W3Se2S4 in P1, no. 1, Sc dopant on a W site (Sc_W), Δμ at the growth limit of lowest defect ΔH_f by ML-r²SCAN+rVV10 with HSE06 band edges (remark: further charges may be stable) => defect formation energy E^f for a mid-gap Fermi level 1.75 eV
Cu2Ga2SeS3 in C2, Mg on Cu's site, in the growth that favours it most by ML-r²SCAN with HSE06 band edges (remark: further charges may be stable) => defect formation energy E^f for a mid-gap Fermi level 0.62 eV
Cd4Se3S in Pmn21, no. 31, interstitial Zn atom (Zn_i) by an ML model of the study of a defect (r²SCAN, against HSE06's band edges, with one trapped carrier's self-interaction removed) (remark: further charges may be stable) => ΔH_f of the defect at E_F = E_VBM + E_g/2 in its most favorable growth limit 0.65 eV
Ca6Sb2AsP in P21/c, Sb on As's site, in the growth that favours it most by ML-r²SCAN+rVV10 with HSE06 band edges (remark: further charges may be stable) => defect formation energy E^f for a mid-gap Fermi level 0.59 eV
SnCdCu2S4 in I-42m, no. 121, In dopant on a Cd site (In_Cd), Δμ at the growth limit of lowest defect ΔH_f by ML-r²SCAN with HSE06 band edges (remark: further charges may be stable) => defect formation energy E^f for a mid-gap Fermi level 0.19 eV
Ga2Zn3CdAg2S8 in P1, no. 1, Ce dopant on a Cd site (Ce_Cd), Δμ at the growth limit of lowest defect ΔH_f by ML-r²SCAN with HSE06 band edges (remark: further charges may be stable) => defect formation energy E^f for a mid-gap Fermi level 1.36 eV
MgZnTe2 in R3m, Mg vacancy, in the growth that favours it most by ML-r²SCAN+rVV10 with HSE06 band edges (remark: further charges may be stable) => defect formation energy E^f for a mid-gap Fermi level 1.04 eV
MgZrN2 in R-3m, Te on N's site, in the growth that favours it most by ML-r²SCAN with HSE06 band edges (remark: further charges may be stable) => defect formation energy E^f for a mid-gap Fermi level 3.70 eV
Zn3Li2F8 in C2/m, no. 12, Li-on-Zn antisite (Li_Zn), Δμ at the growth limit of lowest defect ΔH_f by ML-r²SCAN with HSE06 band edges (remark: further charges may be stable) => defect formation energy E^f for a mid-gap Fermi level -0.69 eV
SiS2 in I-42d, no. 122, C dopant on a Si site (C_Si), Δμ at the growth limit of lowest defect ΔH_f by ML-r²SCAN with HSE06 band edges (remark: further charges may be stable) => defect formation energy E^f for a mid-gap Fermi level 1.76 eV
Nd3AsTe3 in I4132, Al on Nd's site by an ML model of the study of a defect (r²SCAN, against HSE06's band edges) (remark: further charges may be stable) => ΔH_f of the defect at E_F = E_VBM + E_g/2 in its most favorable growth limit 1.39 eV
TaTl3Se4 in I-43m, no. 217, Se-on-Ta antisite (Se_Ta), Δμ at the growth limit of lowest defect ΔH_f by ML-r²SCAN with HSE06 band edges (remark: further charges may be stable) => defect formation energy E^f for a mid-gap Fermi level 1.26 eV